Estimated by a model fitted to DFT

Task: estimate the ML-r2SCAN+rVV10 result for a Ta2GaC(0001) [P6_3/mmc]/ZrW2(100) [Fd-3m] stack.
Answer: separation work 5 J m⁻²

Task: estimate the ML-r2SCAN+rVV10 result for a Re(0001) [P6_3/mmc]/SrCaSi(001) [Pnma] stack (remark: this method failed a lab check: work of separation).
Answer: separation work 2.4 J m⁻²

Q: What does ML-r2SCAN+rVV10 give for a NiSi2(111) [Fm-3m]/Hf2Te(100) [C2/m] stack?
A: The separation work is 2 J m⁻².

Task: estimate the ML-r2SCAN+rVV10 result for a SrPd5(11-21) [P6/mmm]/ZrTe3(001) [P2_1/m] stack.
Answer: separation work 1.6 J m⁻²

Q: What does ML-r2SCAN+rVV10 give for Hf(0001)/orthorhombic perovskite-type LaInO3(001) (remark: this method failed a lab check: a work of adhesion's change between two substrates)?
A: The ideal work of separation (W_sep) is 3.9 J m⁻².

Q: What does ML-r2SCAN+rVV10 give for a Ti5Si3(10-11) [P6_3/mcm]/BaSe3(101) [P-42_1m] stack (remark: this method failed a lab check: work of separation)?
A: The separation work is 3.3 J m⁻².

Q: What does ML-r2SCAN+rVV10 give for Fm-3m Au(110) on I4/mmm VNi3(101)?
A: The separation work is 4.2 J m⁻².

Task: estimate the ML-r2SCAN+rVV10 result for a Ti3AlC(100) [Pm-3m]/CuAl(001) [C2/m] stack.
Answer: separation work 3.7 J m⁻²

Q: What does ML-r2SCAN+rVV10 give for Sb(0001)/α-MoB-type WB(110) (remark: this method has passed no lab check, and failed one on pairs that react)?
A: The ideal work of separation (W_sep) is 1 J m⁻².

Task: estimate the ML-r2SCAN+rVV10 result for a ThP(100) [Fm-3m]/V(100) [Im-3m] stack.
Answer: separation work 3.4 J m⁻²

Task: estimate the ML-r2SCAN+rVV10 result for a Pd5B2(100) [C2/c]/SiSe2(100) [Ibam] stack (remark: this method failed a lab check: work of separation).
Answer: separation work 0.9 J m⁻²

Q: What does ML-r2SCAN+rVV10 give for a Hf5Ge3(10-10) [P6_3/mcm]/TiRe(110) [Pm-3m] stack?
A: The separation work is 5 J m⁻².

Task: estimate the ML-r2SCAN+rVV10 result for an Ir3Si4(100) [Pnma]/NbAs(101) [I4_1md] stack.
Answer: separation work 2.6 J m⁻²

Task: estimate the ML-r2SCAN+rVV10 result for a Sr2Si(100) [Pnma]/Ga2O3(01-12) [R-3c] stack.
Answer: separation work 1.8 J m⁻²

Task: estimate the ML-r2SCAN+rVV10 result for a ZrH2(101) [I4/mmm]/KZnF3(100) [Pm-3m] stack (remark: this method failed a lab check: work of separation).
Answer: separation work 1.2 J m⁻²

Task: estimate the ML-r2SCAN+rVV10 result for P63/mmc PtSb(10-10) on Pm-3m NiAl(110).
Answer: separation work 2.2 J m⁻²